Estimated by a model fitted to DFT

Calculations on tetragonal NbIr(110) on rhombohedral CaMgC2O6(10-14) with estimated r2SCAN+rVV10 (remark: this method failed a lab check: work of separation) yield a work per unit area to separate the interface into two free surfaces of 1.07 J m-2.
Calculations on orthorhombic W2C(111) on cubic YN(100) with estimated r2SCAN+rVV10 (remark: this method failed a lab check: work of separation) yield a work per unit area to separate the interface into two free surfaces of 2.77 J m-2.
Calculations on Cmcm NiB(010) on Ccce AuSn4(010) with estimated r2SCAN+rVV10 yield a work per unit area to separate the interface into two free surfaces of 1.59 J m-2.
Calculations on cubic Pd(100) on cubic AlAs(111)A with estimated r2SCAN+rVV10 (remark: this method failed a lab check: work of separation) yield a work per unit area to separate the interface into two free surfaces of 2.76 J m-2.
Calculations on cubic Ni(111) on trigonal PtSe2(0001) with estimated r2SCAN+rVV10 yield a work per unit area to separate the interface into two free surfaces of 1.92 J m-2.
With estimated r2SCAN+rVV10, we obtain for cubic Pd(100) on orthorhombic BaMgF4(010) (remark: this method failed a lab check: work of separation) a work per unit area to separate the interface into two free surfaces of 0.54 J m-2.
With estimated r2SCAN+rVV10, we obtain for a TiAl(101) coating on YVO4(110) (remark: this method failed a lab check: a work of adhesion's change between two substrates) a reversible work per unit area to separate the interface into two free surfaces of 1.74 J m-2.
Calculations on cubic Ca(110) on rhombohedral RbLaSe2(10-14) with estimated r2SCAN+rVV10 (remark: this method failed a lab check: work of separation) yield a work per unit area to separate the interface into two free surfaces of 0.55 J m-2.
With estimated r2SCAN+rVV10, we obtain for cubic Ta(111) on hexagonal Pd2Ge(10-10) a work per unit area to separate the interface into two free surfaces of 4.43 J m-2.
With estimated r2SCAN+rVV10, we obtain for Fm-3m GdSb(100) on R-3m CaCN2(01-12) (remark: this method failed a lab check: work of separation) a work per unit area to separate the interface into two free surfaces of 0.77 J m-2.
With estimated r2SCAN+rVV10, we obtain for orthorhombic Ga(111) on tetragonal Ta3B2(100) a work per unit area to separate the interface into two free surfaces of 3.47 J m-2.
Calculations on hexagonal HfB2(0001) on rhombohedral B6As(01-12) with estimated r2SCAN+rVV10 (remark: this method failed a lab check: work of separation) yield a work per unit area to separate the interface into two free surfaces of 5.24 J m-2.
With estimated r2SCAN+rVV10, we obtain for an AgMg(110) coating on Ti-terminated Ti5Si3(10−11) (remark: this method has passed no lab check, and failed one on pairs that react) a reversible work per unit area to separate the interface into two free surfaces of 2.32 J m-2.
Calculations on I4/mmm ZrH2(101) on I4/mmm MoSi2(101) with estimated r2SCAN+rVV10 yield a work per unit area to separate the interface into two free surfaces of 2.6 J m-2.
With estimated r2SCAN+rVV10, we obtain for cubic TbHg(110) on hexagonal MgMoN2(10-10) (remark: this method failed a lab check: work of separation) a work per unit area to separate the interface into two free surfaces of 2.06 J m-2.
With estimated r2SCAN+rVV10, we obtain for cubic TiTc(100) on orthorhombic Cu2ZnSiS4(010) (remark: this method failed a lab check: work of separation) a work per unit area to separate the interface into two free surfaces of 2.05 J m-2.
Calculations on an Al(111) coating on Y-terminated YB2(11−21) with estimated r2SCAN+rVV10 (remark: this method has passed no lab check, and failed one on pairs that react) yield a reversible work per unit area to separate the interface into two free surfaces of 1.9 J m-2.
With estimated r2SCAN+rVV10, we obtain for monoclinic CuAl(11-2) on cubic FeCo(110) a work per unit area to separate the interface into two free surfaces of 3.44 J m-2.
With estimated r2SCAN+rVV10, we obtain for monoclinic MoTe2(001) on orthorhombic Ag2GeS3(100) (remark: this method failed a lab check: work of separation) a work per unit area to separate the interface into two free surfaces of 0.32 J m-2.
With estimated r2SCAN+rVV10, we obtain for tetragonal TaO2(110) on tetragonal TaRu(101) a work per unit area to separate the interface into two free surfaces of 2.43 J m-2.
Calculations on cubic LaNi2(111) on cubic ThGe(100) with estimated r2SCAN+rVV10 yield a work per unit area to separate the interface into two free surfaces of 1.9 J m-2.
With estimated r2SCAN+rVV10, we obtain for orthorhombic IrGe(001) on orthorhombic PtF4(010) (remark: this method failed a lab check: work of separation) a work per unit area to separate the interface into two free surfaces of 2.09 J m-2.
Calculations on tetragonal Ti5Te4(100) on cubic LaCd(100) with estimated r2SCAN+rVV10 yield a work per unit area to separate the interface into two free surfaces of 1.27 J m-2.
With estimated r2SCAN+rVV10, we obtain for Fm-3m Cu(100) on Pm-3n Nb3Te(111) a work per unit area to separate the interface into two free surfaces of 3.25 J m-2.